Within ML-r2SCAN, ScRe₂Os₂B₃C₂ (space group P6₃/mmc) is found to have a heat of formation of -0.3 eV per atom. The (010) surface of BaCdF4 (space group Cmc21) (from the bulk band edges) was studied in ML-r2SCAN, where its ionization energy equals 7.9 eV. Within ML-r²SCAN+rVV10, Si₂GeSe₃S₃ (space group I4/mcm) is found to have a heat of formation of -0.5 eV per atom. F in the Al matrix (T = 450 K) was studied in ML-r2SCAN, where its free energy change per solute atom on segregation from the bulk to grain boundaries equals -0.8 eV. the K₀.₅Na₀.₅Ta₀.₇₅Sb₀.₂₅O₃/BiAl₀.₇₅Ga₀.₂₅O₃ interface, coherently strained to (001)-oriented NdGaO₃ was studied in an ML model of a dielectric-dependent hybrid + spin-orbit coupling (remark: this method failed a lab check), where its conduction-band offset (BiAl₀.₇₅Ga₀.₂₅O₃ minus K₀.₅Na₀.₅Ta₀.₇₅Sb₀.₂₅O₃) equals -0.4 eV. Th₃Fe₂Ga₇ (space group Cmmm) was studied in ML-r2SCAN, where its heat of formation equals -0.5 eV per atom. the CeRh₂B₂C(001) surface (space group I4/mmm) was studied in ML-r2SCAN, where its E_surf equals 1.9 J/m2. CaCr₂O₇ (space group Pa-3) was studied in ML-r2SCAN (remark: without LO-TO splitting), where its highest phonon wavenumber at q = 0 (without LO–TO splitting) equals 1056 cm⁻¹. Within ML-G0W0 with spin-orbit coupling, Ca₂Ti₆O₁₁N₂ (space group Cm) is found to have an estimated band gap of 3.6 eV. NiAl on Si(111) was studied in ML-r²SCAN with HSE06 band edges (remark: this method failed a lab check), where its Schottky barrier height for electrons equals 0.5 eV. Within ML-r²SCAN+rVV10 with HSE06 band edges, fcc Pd(111) deposited on tetragonal ZnF₂(100), lattice match 2 (remark: this method failed a lab check) is found to have a Schottky barrier height for electrons of 2.1 eV. the Ba₀.₅Pb₀.₅Hf₀.₅Ti₀.₅O₃/La₀.₅Bi₀.₅ScO₃ interface, coherently strained to (001)-oriented Y₀.₅Bi₀.₅ScO₃ was studied in an ML model of a dielectric-dependent hybrid + spin-orbit coupling (remark: this method failed a lab check), where its valence-band offset (Ba₀.₅Pb₀.₅Hf₀.₅Ti₀.₅O₃ minus La₀.₅Bi₀.₅ScO₃) equals -0.3 eV. Within ML-HSE06, Ca₉Ga₅ (space group P6₃/m) is found to have an estimated band gap of 0.0 eV. Within ML-r²SCAN+rVV10, the BaAsN(112) surface (space group I4mm) is found to have an E_surf of 0.5 J/m2. α-Ti₃SiC₂(10-12) deposited on tetragonal Ba₃TiS₅(001) was studied in ML-r²SCAN+rVV10 with HSE06 band edges (remark: this method failed a lab check), where its Schottky barrier height for electrons equals 0.3 eV. hexagonal Be(0001) deposited on orthorhombic Bi₂TeO₅(100) was studied in ML-r²SCAN+rVV10 with HSE06 band edges (remark: this method failed a lab check), where its Schottky barrier height for electrons equals 0.9 eV. Within ML-r2SCAN, LaTe on AlSb(110) is found to have an interface energy of 0.1 J/m2. amorphous Al49Si45Sc6 oxide was studied in ML-r2SCAN (remark: a learned potential made the glass), where its ΔE_form equals -3.0 eV per atom. the Cu₃Au(111)/1L-SnSe contact was studied in ML-r²SCAN+rVV10, where its unrelaxed work of separation W_sep equals 1.0 J/m2. A neutral missing indium atom in La₆MgIn₅ (space group Cmmm) (in the indium-rich limit) was studied in ML-r2SCAN, where its formation energy E_f equals 1.7 eV. Interstitial hydrogen in BaPt₂S₃ (space group P4₁2₁2) (at the defect's most favorable μ limit) was studied in ML-r²SCAN with HSE06 band edges (remark: further charges may be stable), where its defect formation energy at mid-gap equals 1.6 eV. a face-centered cubic Ag(111)/cubic CoAl₂O₄(100) stack was studied in ML-r²SCAN+rVV10 (remark: this method failed a lab check), where its interfacial work of separation equals 1.1 J/m2. Within ML-r²SCAN+rVV10, amorphous Ge21Se65Te14 (remark: a learned potential made the glass) is found to have a per-atom formation energy of -0.1 eV per atom. Within ML-HSE06, Na₄Sc₃US₈ (space group R-3m) is found to have an estimated band gap of 0.7 eV. amorphous Si₉C₄₇H₄₄ (ρ = 1.929 g/cm³) was studied in ML-r²SCAN+rVV10 (remark: a learned potential made the glass), where its per-atom formation energy equals 0.1 eV per atom. amorphous 71HfO₂-29La₂O₃ (mol%) was studied in ML-r²SCAN+rVV10 (remark: a learned potential made the glass), where its Young's modulus (Y) equals 108 GPa. Within ML-r²SCAN+rVV10 with HSE06 band edges, cubic PrN(100)/monoclinic ScAl₃N₄(010) [wurtzite (11-20)] (remark: 4f levels left out) is found to have a valence-band offset (PrN minus ScAl₃N₄) of 1.3 eV. amorphous Ir₅₃W₄₇ was studied in ML-r2SCAN (remark: a learned potential made the glass), where its per-atom formation energy equals 0.0 eV per atom. Within ML-r2SCAN, amorphous Hf₀.₇₄Mg₀.₂₆O₀.₆₉₆N₀.₆₉₆ (remark: a learned potential made the glass) is found to have a low-frequency dielectric constant of 22. Within ML-r²SCAN with HSE06 band edges, O vacancy in BaC4O7 (space group Pmn21) (remark: further charges may be stable) is found to have a trap level Et − Ev (0/-1) of 4.3 eV. Within ML-r²SCAN with HSE06 band edges, zirconium substituting for terbium in TbBi₂O₄Br (space group P4/mmm) (at the defect's most favorable μ limit) (remark: further charges may be stable) is found to have a defect formation energy at mid-gap of -0.6 eV. Within ML-r²SCAN+rVV10, CuAu(101) on Mo-terminated Mo₃Si(110) (A15 type) (remark: this method failed a lab check) is found to have an interfacial work of separation of 3.5 J/m2.